These calculated values have been blurred a little, so none is exact.

[approximate r²SCAN] The E(Ge site, 3rd atomic layer of Ge) − E(main interface site) for Sb_Ge at the GaAs/Ge(001) heterointerface (sheet concentration of 1.55×10¹⁴ atoms/cm²) is about 0.09 eV.
The entry for substitutional N on Ge or Si sites at the Si0.75Ge0.25/Si(110) interface (sheet concentration of 1.19×10¹⁴ atoms/cm²) (remark: another sort of site lies lower; the alloy is an ordered stand-in) records the approximate HSE06 relative energy when substituting for Ge in the first Si0.75Ge0.25 atomic layer (main interface site = 0) as about 0.01 eV.
Checked the approximate r²SCAN substitutional impurity energy on the aluminum site in the bulk region of AlAs, referenced to the principal interface site for Ge replacing Al or Ga at the interface of AlAs grown on GaAs(001) (sheet concentration of 1.56×10¹⁴ atoms/cm²) and got 0.06 eV.
Next is substitutional Tl on Ge or Si sites at the Si0.5Ge0.5/Si(111) interface (sheet concentration of 1.95×10¹⁴ atoms/cm²) (remark: the alloy is an ordered stand-in), where approximate r²SCAN puts the relative energy when substituting for Ge in the first Si0.5Ge0.5 atomic layer (main interface site = 0) at about 0.08 eV.
System: the In0.25Ga0.75N/GaN(0001) heterostructure with an interfacial N atom replaced by S (sheet concentration of 2.85×10¹⁴ atoms/cm²); functional: approximate HSE06; relative energy when substituting for N in the first In0.25Ga0.75N atomic layer (main interface site = 0): -0.05 eV.
